Surrogate-model predictions for materials that may not exist (not calculations).

formula  symmetry  theory  remark  ω_max(Γ) [cm^-1]
SrGa2B2O7  Cm  ML-HSE06  without LO-TO splitting  1335
manganese niobate (MnNb2O6)  P42/mnm  ML-r²SCAN+U  without LO-TO splitting  832
Ag2CdSnS4  R3  ML-r2SCAN  without LO-TO splitting  345
Mg4Ir7As6  Im-3m  ML-r2SCAN  without LO-TO splitting  273
KAlTe2  I4/mcm  ML-r²SCAN+rVV10  without LO-TO splitting  347
BeTa2O3(VO4)2  C2/c  ML-r2SCAN  without LO-TO splitting  1083
Cd2SrMoO6  Fm-3m  ML-PBEsol+U  without LO-TO splitting  800
Ba2LaTaO6  P21/c  ML-r2SCAN  without LO-TO splitting  779
Lu2Zr4O11  Cm  ML-r2SCAN  without LO-TO splitting  738
Ba2Sr3W5S15F10  P21  ML-r2SCAN  without LO-TO splitting  618
Mg2TiPtO6  R3  ML-r²SCAN+U  without LO-TO splitting  724
FeHfTaO6  P212121  ML-HSE06  without LO-TO splitting  854
Dy4Ta2O11  P-1  ML-r2SCAN  without LO-TO splitting  841
BaCaAs2O7  P-1  ML-r2SCAN  without LO-TO splitting  903
Sc2SnTe4  C2/m  ML-r²SCAN+rVV10  without LO-TO splitting  237
CaAgP  P-62m  ML-r2SCAN  without LO-TO splitting  279
Na2Li6Mn3CoS8  Ibam  ML-r²SCAN+rVV10  without LO-TO splitting  435
GaZr2AsO8  I-42m  ML-r2SCAN  without LO-TO splitting  792
Ca2ScLuS5  Cmc21  ML-r2SCAN  without LO-TO splitting  379
Na2Y3AgTe6  R3c  ML-r²SCAN+rVV10  without LO-TO splitting  188
KSbS2  P1  ML-r²SCAN+rVV10  without LO-TO splitting  354
RhAsSe  P213  ML-r2SCAN  without LO-TO splitting  277
CsGaGeO4  P63  ML-r²SCAN0  without LO-TO splitting  942
ordered Sr0.5Ca0.5F2  P4/mmm  ML-r2SCAN  without LO-TO splitting  368